Estimates for ideal, clean interfaces

ML-estimated r²SCAN+rVV10 gives a ZnTe(100) [F4̄3m]/ThOTe(001) [P4/nmm] stack a work of interfacial separation of 0.4 J/m^2.
ML-estimated r²SCAN+rVV10 predicts that a V₃S(100) [I4̄2m]/SrTe(100) [Fm3̄m] stack (remark: this method failed a lab check: work of separation) has a work of interfacial separation of 1.4 J/m^2.